ML-r2SCAN+rVV10 gives Im-3m Na(110) on Pa-3 MgTe2(110) (remark: this method failed a lab check) a work of separation of 1.3 J/m².
ML-r2SCAN+rVV10 predicts that orthorhombic yttrium fluoride (010) on an inverse perovskite potassium auride oxide (110) substrate (remark: this method failed a lab check) has a work of separation of 0.4 J/m².
ML-r2SCAN+rVV10 predicts that monoclinic bismuth dioxide (100) on a monoclinic aluminum niobate (001) substrate (remark: this method failed a lab check) has a work of separation of 0.5 J/m².
ML-r2SCAN+rVV10 predicts that C2/c ZnSiO3(100) on P4/nmm PrOBr(001) (remark: this method failed a lab check) has a work of separation of 0.5 J/m².
ML-r2SCAN+rVV10 gives hexagonal tungsten mononitride (0001) on a tetragonal bismuth oxyselenide (101) substrate (remark: this method failed a lab check) a work of separation of 2.5 J/m².
ML-r2SCAN+rVV10 predicts that rhombohedral iridium trifluoride (01-12) on a hexagonal aluminum nitride (10-10) substrate (remark: this method failed a lab check) has a work of separation of 2.4 J/m².
ML-r2SCAN+rVV10 gives orthorhombic titanium digermanide (010) on a hexagonal Ta$_{2}$GaC(0001) substrate (remark: this method failed a lab check) a work of separation of 3.9 J/m².
ML-r2SCAN+rVV10 predicts that cubic lead selenide (100) on a cubic indium arsenide (100) substrate (remark: this method failed a lab check) has a work of separation of 0.7 J/m².
ML-r2SCAN+rVV10 gives hexagonal Zr$_{5}$Ge$_{3}$(10-10) on a hexagonal cadmium selenide (11-20) substrate (remark: this method failed a lab check) a work of separation of 2.1 J/m².
ML-r2SCAN+rVV10 predicts that Fm-3m ScS(100) on Fd-3m Ge(110), fit 2 (remark: this method failed a lab check) has a work of separation of 1.3 J/m².
ML-r2SCAN+rVV10 predicts that tetragonal barium titanate (100) on a cubic cesium lead fluoride (100) substrate (remark: this method failed a lab check) has a work of separation of 1.4 J/m².
ML-r2SCAN+rVV10 gives Fm-3m Yb(100) on I41/amd Mo2N(100) (remark: this method failed a lab check) a work of separation of 2.4 J/m².